Estimates, from a fitted model

# ML-estimated E_g [eV]; ML-estimated bulk modulus [GPa]; ML-estimated melting point [K]
NH4MnCl3: 4.9 18.9 540
HoRhO3: 1.8 200 2000
Ge0.5Ga0.5: 0.72 59 510
Cu3P47: 1.3 30.0 760
CrPb1.88Sr0.12O5: 2.3 41.8 1200
KNd2AgO4: 3.2 88 1700
CsCuCO3F: 3.0 36.0 920
Na3Nb2GaI2F22: 3.9 20.8 640